Properties predicted by machine learning for known or invented materials (not calculations)

When Ca4Al12C3N3 (#164) is calculated with ML-r²SCAN (remark: probably metallic, and in good metals electrons carry most of the heat), the minimum lattice thermal conductivity is 1.7 W/(m K).